formula; theory; remark; work of separation W_sep [J/m²]
film of zinc (0001) on palladium monosilicide (011); ML-r2SCAN+rVV10; this method failed a lab check; 1.65